Rb3MgNi2Sb3F18 (space group C2/m) by ML-r2SCAN+U → total magnetic moment per atom 0.00 μB per atom